# A fitted model's guesses for known or invented materials

Q: What does ML-DFT (r2SCAN) give for OCaGe2Si2 (P4mm, No. 99)?
A: The cohesive energy including spin-orbit coupling is 4.52 eV atom⁻¹.

Q: What does ML-DFT (r2SCAN) give for Zr3CoRh2Al3 (P-62m, No. 189)?
A: The cohesive energy including spin-orbit coupling is 5.51 eV atom⁻¹.

Q: What does ML-DFT (r2SCAN) give for Ir5GaSb3 (P63/mcm)?
A: The cohesive energy including spin-orbit coupling is 4.76 eV atom⁻¹.

Task: estimate the ML-DFT (r2SCAN) result for InAu8Ag2 (Immm, No. 71).
Answer: cohesive energy including spin-orbit coupling 3.39 eV atom⁻¹